Estimates for ideal, clean interfaces

ML-predicted r2SCAN+rVV10 predicts that P4/mmm MnGa(001) on a Pnna GeAsSe(001) substrate (remark: this method failed a lab check: work of separation) has a W_sep of 1.8 J/m².

ML-predicted r2SCAN+rVV10 predicts that P-3m1 Co2AlSi2(11-20) on a P63mc Ru7B3(11-20) substrate has a W_sep of 4.5 J/m².

ML-predicted r2SCAN+rVV10 predicts that I41/amd Mo2N(001) on an I4/mmm Ca4Sb2O(001) substrate (remark: this method failed a lab check: work of separation) has a W_sep of 1.2 J/m².

ML-predicted r2SCAN+rVV10 predicts that R-3m PtCoO2(0001) on an I4/mcm Ta2Si(211) substrate has a W_sep of 6.8 J/m².

ML-predicted r2SCAN+rVV10 predicts that Pm-3m LuPd(110) on I-42d CuBSe2(101) (remark: this method failed a lab check: work of separation) has a W_sep of 1.9 J/m².

ML-predicted r2SCAN+rVV10 gives P63/mmc Mg(10-10) on a P63/mmc Ru(10-11) substrate a W_sep of 3.2 J/m².

ML-predicted r2SCAN+rVV10 gives the interface between CuAu(101) and KBr(001) (rock salt structure) (remark: this method failed a lab check: a work of adhesion's change between two substrates) a W_sep of 0.5 J/m².

ML-predicted r2SCAN+rVV10 predicts that Pmmn Ag3Sn(100) on Pm-3m YZn(110) has a W_sep of 2.1 J/m².

ML-predicted r2SCAN+rVV10 predicts that P6/mmm YCu5(10-10) on a P63/mmc La(0001) substrate has a W_sep of 2.4 J/m².

ML-predicted r2SCAN+rVV10 gives I41md NbAs(101) on a Cmcm CaPtO3(001) substrate (remark: this method failed a lab check: work of separation) a W_sep of 2.1 J/m².

ML-predicted r2SCAN+rVV10 gives Fd-3m Fe3O4(100) on Pm-3m Ti3AlC(100) a W_sep of 4.3 J/m².

ML-predicted r2SCAN+rVV10 gives P6/mmm YCo5(10-10) on a P2/c InNbO4(010) substrate (remark: this method failed a lab check: work of separation) a W_sep of 2.4 J/m².

ML-predicted r2SCAN+rVV10 gives P213 RhSi(100) on a P213 OsSi(100) substrate (remark: this method failed a lab check: work of separation) a W_sep of 4.1 J/m².

ML-predicted r2SCAN+rVV10 predicts that P4/mmm BaNb4O6(100) on a Fm-3m Rh(100) substrate has a W_sep of 4.1 J/m².

ML-predicted r2SCAN+rVV10 gives Cmcm YSi(111) on a P212121 Ag2SiO3(001) substrate (remark: this method failed a lab check: work of separation) a W_sep of 2.3 J/m².

ML-predicted r2SCAN+rVV10 gives the interface between Al(111) and In2O3(0001) (corundum structure) (remark: this method failed a lab check: a work of adhesion's change between two substrates) a W_sep of 2.5 J/m².

ML-predicted r2SCAN+rVV10 predicts that Cmc21 WP2(021) on C2/c CaGa4O7(20-1) (remark: this method failed a lab check: work of separation) has a W_sep of 1.2 J/m².

ML-predicted r2SCAN+rVV10 gives Fm-3m NaCl(100) on a Fm-3m KH(100) substrate a W_sep of 0.4 J/m².

ML-predicted r2SCAN+rVV10 gives I41md NbAs(101) on a P63/mmc Er(0001) substrate a W_sep of 3.7 J/m².

ML-predicted r2SCAN+rVV10 predicts that P2/c ScTaO4(110) on a P2/c ScNbO4(110) substrate has a W_sep of 2 J/m².

ML-predicted r2SCAN+rVV10 predicts that Ca(111) on N-ended Ti3AlN(111) (antiperovskite structure) (remark: this method has passed no lab check, and failed one on pairs that react) has a W_sep of 2.2 J/m².

ML-predicted r2SCAN+rVV10 gives I4/mcm Mo2B(101) on a Cmce Ga(100) substrate a W_sep of 3.4 J/m².

ML-predicted r2SCAN+rVV10 gives the interface between Cd(0001) and Ta2C(01−11) (anti-CdI2 structure) (remark: this method has passed no lab check, and failed one on pairs that react) a W_sep of 2 J/m².

ML-predicted r2SCAN+rVV10 gives P4/mmm CoPt(100) on a R3m InGaZnO4(11-20) substrate (remark: this method failed a lab check: work of separation) a W_sep of 1.9 J/m².